ML-r2SCAN+rVV10 with HSE06 band edges gives scheelite-type CaWO4(112) with a TiAl(101) overlayer a Schottky barrier to the conduction band of 0.96 eV.
ML-r2SCAN+rVV10 with HSE06 band edges predicts that Ca-terminated orthorhombic perovskite-type CaZrO3(010) with a Pt(001) overlayer has a Schottky barrier to the conduction band of 2.54 eV.
ML-r2SCAN+rVV10 with HSE06 band edges predicts that SrO-terminated cubic perovskite-type SrTiO3(001) with an Au(111) overlayer has a Schottky barrier to the conduction band of 2.28 eV.
ML-r2SCAN+rVV10 with HSE06 band edges predicts that rock salt-type NaCl(110) with a Rh(111) overlayer has a Schottky barrier to the conduction band of 2.81 eV.
ML-r2SCAN+rVV10 with HSE06 band edges predicts that Ga2O3(0001) (corundum type) with a TiAl(101) overlayer has a Schottky barrier to the conduction band of 0.61 eV.
ML-r2SCAN+rVV10 with HSE06 band edges predicts that X2 oxyorthosilicate-type Y2SiO5(001) with a Ca(001) overlayer has a Schottky barrier to the conduction band of 1.63 eV.
ML-r2SCAN+rVV10 with HSE06 band edges predicts that lithium metasilicate-type Li2SiO3(100) with a Sc(0001) overlayer has a Schottky barrier to the conduction band of 1.50 eV.
ML-r2SCAN+rVV10 with HSE06 band edges predicts that Sr-terminated orthorhombic perovskite-type SrZrO3(010) with a V(110) overlayer has a Schottky barrier to the conduction band of 0.80 eV.